Rough figures, taken from calculations and perturbed at random.

The approximate r2SCAN functional places the barrier to migration in the [0 1 0] direction for diffusion of interstitial Al in ordered crystalline InGaZnO4 (q=+3) (remark: r2SCAN's barrier changed by +0.46 eV from the smaller supercell to the larger, so it may not be converged in the cell's size; In r2SCAN a form with the displaced host atom further from the guest, or the host further rearranged, lies up to 0.2 eV below the lowest compact form) at 1.22 eV.
For diffusion of interstitial Cu in GaP (q=+1), approximate r2SCAN gives the migration barrier for 3D percolation as about 0.2 eV.
Within the approximate HSE06 approximation, the migration energy in the (0 0 1) plane for Hf migration by the interstitial mechanism in La2O3 (P-3m1, hexagonal, charge +4) takes the value about 1.07 eV.
Method: approximate r2SCAN; property: migration energy in the (0 0 1) plane; structure: diffusion of interstitial Zn in 4H-SiC (q=+2); value: about 1.3 eV.
Within approximate r2SCAN, the migration barrier for 3D percolation for diffusion of interstitial Ta in α-quartz GeO2 (q=+5) (remark: r2SCAN's barrier changed by +0.38 eV from the smaller supercell to the larger, so it may not be converged in the cell's size) comes to about 1.88 eV.
Density functional theory with approximate HSE06 puts the migration energy in the (1 0 0) plane for diffusion of interstitial Ag in monoclinic HfO2 (q=+2, unpaired electrons: 1) at 2.60 eV.
For diffusion of interstitial In in hexagonal BN (q=+1), the approximate HSE06 migration energy in the (0 0 1) plane is about 0.2 eV.
Applied to vacancy-assisted diffusion of substitutional F on N sites in zincblende BN (q=+3) (remark: The guest and the vacancy have formal charges of one sign, so they may repel, and be kept together only by the definition), approximate r2SCAN gives the migration barrier for 3D percolation as 6.08 eV.
If you need the barrier to migration in the [1 0 1] direction for diffusion of interstitial Ti in monoclinic HfO2 (q=+4), approximate r2SCAN gives 2.75 eV.
Question: For diffusion of interstitial Sn in rhombohedral YOF (q=+4) (remark: The r2SCAN search in the smaller supercell gave a path whose top lies 0.7 eV above this path's highest saddle in that same cell; In r2SCAN a form with the displaced host atom further from the guest, or the host further rearranged, lies up to 0.1 eV below the lowest compact form; In r2SCAN the search met a form with two or more host atoms on other elements' sites, 3.7 eV under the path's top; The r2SCAN search in 96 sites also met a path whose top is at only about 2.3 eV; The lowest form's or the saddle's largest moves, in the smaller cell and then in HSE06, add up to over 0.8 Å, so HSE06's value is less sure), what is the migration energy in the (0 0 1) plane in approximate r2SCAN? Answer: 3.31 eV.
